# Approximate values from a learned model for possibly hypothetical materials (not simulated directly)

ML-r2SCAN+rVV10 run on Zn2OCN2 (Pmn21, No. 31) finished: modulus of elasticity in shear = 25.0 GPa
ML-r2SCAN run on CuLaTeS (P21/c, No. 14) finished: modulus of elasticity in shear = 33.2 GPa